## crystalline TiPdC₂ deposited on a-HfSiO₄, with 4.5 O/nm² at the interface
ML-DFT (r2SCAN) results
remark: a learned potential made the glass
unrelaxed work of separation: 1.90 J/m²